# Approximate values from a learned model for materials that may not exist (not calculations)

Compound  Method  Remark  Result
amorphous 69.3SiO2-13.6Y2O3-17MgO (mol%)  ML-HSE06  a learned potential made the glass  estimated band gap including tail states 5.7 eV
amorphous As17Sb13Se42S28  ML-r2SCAN+D3  a learned potential made the glass  estimated bandgap energy with band tails omitted 1.5 eV